Calculated results with some random noise added

{"formula": "polar orthorhombic HfO₂", "sg": "Pca2₁", "case": "O self-interstitial neighboring Si on the Hf site (Oᵢ–Si_Hf)", "xc": "approximate HSE06", "ε(2+/+) − E_v [eV]": 0.89}
{"formula": "4H-SiC", "case": "N on the C site neighboring N on the C site (NC–NC)", "xc": "approximate HSE06", "binding energy E_b (positive means attraction) for neutral pair from neutral constituents [eV]": -0.04}